Formula  Space group  System  Theory  Remark  Formation energy with the Fermi level at midgap [eV]
Ba2TmNbO6  Fm-3m  Ti on Nb's site, in the growth that favours it most  ML-r²SCAN with HSE06 band edges  further charges may be stable  -0.7
Gd4O12Ti3  Pc, no. 7  Pb substitutional on Gd (PbGd), under the most favorable growth conditions for the defect  ML-r²SCAN with HSE06 band edges  further charges may be stable  0.7
InZr2SiN5  Pnma  N vacancy, in the growth that favours it most  ML-r²SCAN with HSE06 band edges  further charges may be stable  0.9
BiIn2Se4  P4/nnc, no. 126  N substitutional on Se (NSe), under the most favorable growth conditions for the defect  ML-r²SCAN+rVV10 with HSE06 band edges  further charges may be stable  2.7